{"compound": "indium phosphide (InP)", "space_group": "No. 216", "system": "S substitutional on P (SP)", "method": "ML-HSE06", "remark": "further charges may be stable", "(+1/0) level relative to the valence band maximum [eV]": 1.4}
{"compound": "t-ZrO2", "system": "Nb substitutional on Zr (NbZr)", "method": "ML-r2SCAN with HSE06 band edges", "remark": "further charges may be stable", "(+1/0) level relative to the valence band maximum [eV]": 4.0}
{"compound": "Sr6CaHf(BO3)6", "space_group": "R-3", "system": "Sc on Hf's site", "method": "ML-HSE06", "remark": "further charges may be stable", "(+1/0) level relative to the valence band maximum [eV]": 0.4}
{"compound": "GaV3O9", "space_group": "C2/c", "system": "Mg on Ga's site", "method": "ML-DD-RSH-CAM", "remark": "further charges may be stable", "(+1/0) level relative to the valence band maximum [eV]": 1.4}
{"compound": "Al2 C3 N6", "space_group": "No. 167", "system": "Si substitutional on Al (SiAl)", "method": "ML-r2SCAN with HSE06 band edges", "remark": "further charges may be stable", "(+1/0) level relative to the valence band maximum [eV]": 3.3}
{"compound": "TbPtSb", "space_group": "F-43m", "system": "Te on Sb's site", "method": "ML-DD-RSH-CAM", "remark": "further charges may be stable; 4f levels left out", "(+1/0) level relative to the valence band maximum [eV]": 0.7}
{"compound": "platinum arsenide (PtAs2)", "space_group": "No. 205", "system": "Mo substitutional on As (MoAs)", "method": "ML-HSE06", "remark": "further charges may be stable", "(+1/0) level relative to the valence band maximum [eV]": 0.2}
{"compound": "Cu4Sn7S16", "space_group": "R-3m", "system": "Hf on Sn's site", "method": "ML-r2SCAN with HSE06 band edges", "remark": "further charges may be stable", "(+1/0) level relative to the valence band maximum [eV]": 0.0}